Estimates, from a fitted model

For each compound: ML-estimated band gap [eV]; ML-estimated atomic volume Ω [Å³]
Cs4Cd2SnI6Cl6: 2.22 37.6
Zn0.971Ga0.029O: 3.31 12.03
orthorhombic Al0.18Fe0.82O2H (space group Pmn21): 2.29 8.49
RbZn2BO3F2: 6.07 15.57
Os0.51Ru0.49AsS: 1.17 16.09
Lu0.17Tm0.83VS4: 1.46 21.7
Cu1.7Nb0.3S: 1.49 15.83
BaMg0.95Li0.05SO: 4.09 20.1
NaNb2SbS10: 1.64 23.1
Fe0.2Co0.8Cl2: 3.58 21.5
MgSn0.15Si0.85As2: 1.78 23.7
Cs2HgH4S2O2: 2.95 19.88
Si0.34Ge0.66: 1.01 21.7
Na2HfSeO6: 3.82 11.84
VRuO4: 0.46 10.89
Cu2Cd0.06Hg0.94I4: 1.94 32.6